Estimated by a model fitted to DFT

{"formula": "wurtzite AlN", "case": "La_Al-Li_Al complex", "xc": "estimated HSE06", "energy released by the reaction La_Al(+1) + Li_Al(+1) → La_Al–Li_Al(+2) [eV]": 1.03}